According to ML-r²SCAN, Yb3EuNb4O16 [#113] (at T = 300 K) has a lattice thermal conductivity along the c axis of 2.41 W/mK. According to ML-r2SCAN+rVV10, HgAl2Te4 [I-4] (at 300 K) has a lattice thermal conductivity along the c axis of 1.94 W/mK.